# Predictions of a model fitted to DFT for known or invented materials

[ML-r2SCAN+U] Lu₄O₈U [#15], temp. 300 K: lattice thermal conductivity without isotope scattering = 6.8 W/mK